Sr(111)/Ta$_2$O$_5$(100)
functional: ML-r²SCAN+rVV10
remark: this method failed a lab check
work of separation W$_{sep}$: 1.62 J/m2

I4/mmm Ba2HfS4(001) on P42/mnm SnO2(110)
functional: ML-r²SCAN+rVV10 with HSE06 band edges
VBO (Ba$_2$HfS$_4$ relative to SnO$_2$): 1.91 eV

CCa$_{32}$Ge$_8$N$_7$ (#15)
functional: ML-DFT (r2SCAN)
estimated energy band gap: 0.00 eV

Sr3Si2 (Fdd2)
functional: ML-r²SCAN+rVV10
formation enthalpy: -0.44 eV atom⁻¹

a-Ge$_{27.7}$Y$_7$La$_{4.3}$O$_{37.8}$N$_{23.1}$
functional: an ML model of a learned potential
ρ: 4.65 g/cm^3

KNbO$_3$(010) [Amm2] on Ba$_2$NF(10$\bar{1}$4) [R$\bar{3}$m]
functional: ML-r²SCAN+rVV10
remark: this method failed a lab check
work of separation W$_{sep}$: 0.81 J/m2

Ti in Ni at 400 K
functional: ML-DFT (r2SCAN)
ΔG$_{seg}$ at grain boundaries: -0.44 eV

TaSb$_2$(20$\bar{1}$) [C2/m] on ZnTe(110) [F$\bar{4}$3m]
functional: ML-r²SCAN+rVV10
remark: this method failed a lab check
work of separation W$_{sep}$: 0.46 J/m2

Ca$_2$H$_5$Ir (#107)
functional: ML-DD-r²SCANH with spin-orbit coupling
estimated energy band gap: 1.53 eV

R-3m AgScO2(0001) on P63/mmc Zr2N2S(0001)
functional: ML-r²SCAN+rVV10 with HSE06 band edges
VBO (AgScO$_2$ relative to Zr$_2$N$_2$S): 0.61 eV

β-YGaO3/β-In0.25Ga1.75O3 on β-Al0.5Ga1.5O3(001)
functional: an ML model of a dielectric-dependent hybrid with spin–orbit coupling
remark: this method failed a lab check
CBO (β-In$_{0.25}$Ga$_{1.75}$O$_3$ relative to β-YGaO$_3$): -1.34 eV

amorphous arsenic-sulfur (16 at.% As and 84 at.% S)
functional: ML-r²SCAN+D3
remark: a learned potential made the glass
ΔE$_{form}$: 0.02 eV atom⁻¹

MoPd2 (P6222)
functional: ML-DFT (r2SCAN)
direction-averaged coefficient of linear thermal expansion (CLTE) at 300 K: 9.8 ppm/K

Cd(0001)/Li$_2$SiO$_3$(100)
functional: ML-r²SCAN+rVV10
remark: this method failed a lab check
work of separation W$_{sep}$: 0.37 J/m2

Cmcm Sr3Sn2O7(100) on R-3m Ba2NF(10-14)
functional: ML-r²SCAN+rVV10 with HSE06 band edges
VBO (Sr$_3$Sn$_2$O$_7$ relative to Ba$_2$NF): -2.51 eV

LiRu(SO4)2 (C2/m)
functional: ML-hybrid DFT (HSE06)
estimated energy band gap: 2.57 eV

GeLi$_2$O$_3$ (#15), temperature: 300
functional: ML-DFT (r2SCAN)
average LTC at 300 K excluding isotope scattering, from r2SCAN Boltzmann transport calculations: 6.4 W m⁻¹ K⁻¹

crystalline NbTaC$_2$/a-HfO$_2$ gate stack
functional: ML-DFT (r2SCAN)
remark: a learned potential made the glass
unrelaxed work of adhesion: 1.80 J/m2

Eu$_2$Pd$_3$Pt (#194)
functional: ML-DFT (r2SCAN)
plasma energy ħω_p: 2.64 eV

F$_6$LiP (#148), (11$\bar{2}$0) facet, from the bulk band edges
functional: ML-DFT (r2SCAN)
ionization potential: 10.47 eV

Ti$_2$AlC(0001) [P6$_3$/mmc] contact on RuP$_2$(001) [Pnnm]
functional: ML-r²SCAN+rVV10 with HSE06 band edges
remark: this method failed a lab check
barrier height Φ$_{Bn}$: 0.54 eV

CsNiO$_2$ (#122), (110) facet, from the bulk band edges
functional: ML-hybrid DFT (HSE06)
ionization potential: 4.88 eV

Ir$_2$Mg$_3$Te$_3$ (#148), (3$\bar{1}$$\bar{2}$4) facet
functional: ML-r²SCAN+rVV10
γ$_{surf}$: 0.68 J/m2

AlAsSb (Sb content 25%)/In$_{0.5}$Al$_{0.3125}$Ga$_{0.1875}$P heterostructure, coherently strained to (001)-oriented GaAs
functional: ML-HSE06 with spin–orbit coupling
remark: this method failed a lab check
VBO (AlAs$_{0.75}$Sb$_{0.25}$ relative to In$_{0.5}$Al$_{0.3125}$Ga$_{0.1875}$P): 0.62 eV

AuCu$_4$Sr (#187), (30$\bar{3}$1) facet
functional: ML-DFT (r2SCAN)
γ$_{surf}$: 1.11 J/m2

GaHo$_4$Se$_3$ (#139)
functional: ML-r²SCAN+rVV10
formation enthalpy: -1.78 eV atom⁻¹

CoSe$_5$ (#10)
functional: ML-TASK
estimated energy band gap: 0.00 eV

AlAuIn (#216)
functional: ML-DFT (r2SCAN)
shear modulus of elasticity: 31.3 GPa

CrIr on amorphous HfO2 with 7 O/nm² between them
functional: ML-DFT (r2SCAN)
remark: a learned potential made the glass; this method failed a lab check
effective work function: 5.20 eV

WO$_3$(001) [P4/nmm]/Sr$_2$Nb$_2$O$_7$(010) [Cmc2$_1$] interface, coincidence cell 2
functional: ML-r²SCAN+rVV10 with HSE06 band edges
VBO (WO$_3$ relative to Sr$_2$Nb$_2$O$_7$): -1.30 eV

Al$_3$I$_{13}$LaRb (#8)
functional: ML-r²SCAN+rVV10
electron effective mass: 11.8 m_0

BReZr (#46), (121) facet
functional: ML-DFT (r2SCAN)
γ$_{surf}$: 2.79 J/m2